# Learned estimates of DFT results for materials that may not exist

Within ML-r2SCAN+rVV10, Ta2Si(101) [I4/mcm] deposited on ScPt(110) [Pm-3m] (remark: this method failed a lab check) is found to have a work of separation of 3.22 J/m². Within ML-r2SCAN0, orthorhombic Mn2O3 (Ibca) (remark: without LO-TO splitting) is found to have a highest optical phonon frequency at Γ of 677 1/cm.